# Values estimated by a neural network

According to ML-r2SCAN+rVV10 with HSE06 band edges, P42/mnm MoO2(001) on R-3 ZnGeO3(0001) (remark: this method failed a lab check) has an electron barrier height of 0.7 eV.
According to ML-r2SCAN+rVV10 with HSE06 band edges, TaN(11-20) [P-62m]/CaB2O4(101) (remark: this method failed a lab check) has an electron barrier height of 4.0 eV.
According to ML-r2SCAN+rVV10 with HSE06 band edges, Pt2Si(101)/hexagonal GaP(10-10) (remark: this method failed a lab check) has an electron barrier height of 1.4 eV.
According to ML-r2SCAN+rVV10 with HSE06 band edges, Fm-3m Al(110) on P3121 GeO2(10-11) (remark: this method failed a lab check) has an electron barrier height of 0.3 eV.